Estimates from a network trained on simulations for possibly hypothetical materials (not calculations).

cryolite-type sodium hexafluoromanganate(III) by ML-r²SCAN+U → estimated volume deformation potential of the band gap a<sub>V</sub> 0.59 eV
CaSnTe<sub>2</sub> (I4<sub>1</sub>/amd) by ML-r²SCAN+rVV10 → estimated volume deformation potential of the band gap a<sub>V</sub> 2.55 eV
Tl<sub>3</sub>BiCl<sub>6</sub> (P4<sub>2</sub>/m) by ML-r²SCAN+rVV10 → estimated volume deformation potential of the band gap a<sub>V</sub> 1.93 eV
Cu<sub>2</sub>Zr<sub>2</sub>O<sub>5</sub> (P2<sub>1</sub>/c) by ML-r2SCAN meta-GGA → estimated volume deformation potential of the band gap a<sub>V</sub> -0.82 eV
Ba<sub>6</sub>Y<sub>2</sub>Ti<sub>4</sub>O<sub>17</sub> (P6<sub>3</sub>/mmc) by ML-r2SCAN meta-GGA → estimated volume deformation potential of the band gap a<sub>V</sub> -0.80 eV
AlSiS<sub>3</sub> (P-1) by ML-r²SCAN+rVV10 → estimated volume deformation potential of the band gap a<sub>V</sub> 2.40 eV
Y<sub>2</sub>CoTiO<sub>6</sub> (P2<sub>1</sub>/c) by ML-r²SCAN+U → estimated volume deformation potential of the band gap a<sub>V</sub> 2.25 eV
K<sub>5</sub>AuO<sub>2</sub>Se (P4/mmm) by ML-r2SCAN meta-GGA → estimated volume deformation potential of the band gap a<sub>V</sub> -0.73 eV